# Learned estimates of DFT results (not first-principles results)

- monoclinic V2UTl2S6 (space group C2/m), neutral missing vanadium atom (Va_V), under vanadium-rich conditions: ML-r2SCAN meta-GGA ΔEf 3.29 eV
- ML BiOI/Pt3Sn(111) interface: ML-r2SCAN+rVV10 with HSE06 band edges (remark: this method failed a lab check) Ec − EF at the interface 0.02 eV
- tetragonal AlGaHf2 (space group I41md), (001) surface plane: ML-RPBE *OH adsorption energy ΔE from RPBE -1.35 eV
- bilayer of NbRuTe4: ML-r2SCAN+rVV10 (remark: this method failed a lab check) work of separation W_sep 0.372 J/m^2
- amorphous Sn35In33Ge23Zn9 oxide: ML-r2SCAN with HSE06's shift (remark: a learned potential made the glass; this method failed a lab check) predicted E_Tauc 2.43 eV
- hexagonal SnU4N (space group P-6m2), (11-20) surface plane: ML-RPBE energy of hydrogen adsorption with the revised Perdew–Burke–Ernzerhof (RPBE) functional -0.63 eV
- triclinic LaBiS3 (space group P-1): ML-r2SCAN meta-GGA average lattice thermal conductivity κL at 300 K without isotope scattering (Boltzmann transport equation, r2SCAN) 1.06 W m-1 K-1
- triclinic HfAgF6 (space group P-1): ML-PBEsol+U (remark: without LO-TO splitting) highest-frequency Γ mode without LO–TO splitting 606 cm-1